Machine-learning estimates for materials that may not exist:

When amorphous Sb17Si9Ge7S56Te11 is calculated with ML-r2SCAN+D3 (remark: a learned potential made the glass), the energy of formation per atom is -0.30 eV/atom. When Ga at the Ge position (GaGe) in Ge8Se7S (P-1) is calculated with ML-r2SCAN+rVV10 with HSE06 band edges (remark: further charges may be stable), the (0/+) CTL above the VBM is 0.34 eV. When CdGaBiSe (P6_3mc) is calculated with ML-hybrid DFT (HSE06), the predicted bandgap energy is 0.00 eV. We ran ML-r2SCAN+rVV10 with HSE06 band edges on rhombohedral CaGa2As2(10-14) deposited on cubic SrTiO3(100), coincidence cell 2 and found that its valence-band offset (film minus the substrate) is 3.88 eV.